These calculated values have been blurred a little, so none is exact

2H-AlN, Y at the Al position paired with a N interstitial; approximate HSE06; charge-state transition level (+2/+1) referenced to the VBM: 0.53 eV
α-Al₂O₃, Zn at the Al position paired with Zr at the Al position; approximate HSE06; charge-state transition level (+1/0) referenced to the VBM: 0.87 eV